Neural-network predictions for possibly hypothetical materials (not first-principles results)

According to ML-r²SCAN+rVV10, non-crystalline Ge53As12Se35 (at.%) (remark: a learned potential made the glass) has a Young's modulus E of 40.4 GPa.